Estimates for ideal, clean interfaces

ML-predicted r²SCAN+rVV10 gives a cubic MgPd(110)/hexagonal Nb<sub>3</sub>S<sub>4</sub>(10-10) stack a work of separation (WoS) of 1.5 J m⁻².
ML-predicted r²SCAN+rVV10 gives Ti(0001) bonded to BeAl<sub>2</sub>O<sub>4</sub>(100) (olivine structure) (remark: this method failed a lab check: a work of adhesion's change between two substrates) an interfacial cleavage energy of 2.4 J m⁻².
ML-predicted r²SCAN+rVV10 gives a cubic InAs(100)/tetragonal GeO<sub>2</sub>(100) stack a work of separation (WoS) of 0.6 J m⁻².
ML-predicted r²SCAN+rVV10 predicts that a rhombohedral Sb(0001)/cubic ZnS(111)B stack (remark: this method failed a lab check: work of separation) has a work of separation (WoS) of 0.4 J m⁻².
ML-predicted r²SCAN+rVV10 predicts that a cubic MgTe<sub>2</sub>(100)/orthorhombic CaSO<sub>4</sub>(010) stack has a work of separation (WoS) of 0.5 J m⁻².
ML-predicted r²SCAN+rVV10 gives Pnma Ni3B(011) on P63/mmc Ta2GaC(0001) a work of separation (WoS) of 5.4 J m⁻².
ML-predicted r²SCAN+rVV10 gives a tetragonal Pd<sub>4</sub>Se(110)/tetragonal Nb<sub>5</sub>Te<sub>4</sub>(110) stack a work of separation (WoS) of 2.3 J m⁻².
ML-predicted r²SCAN+rVV10 gives I4/m Nb5Se4(110) on Pnma Sr3SiO(001) (remark: this method failed a lab check: work of separation) a work of separation (WoS) of 1.1 J m⁻².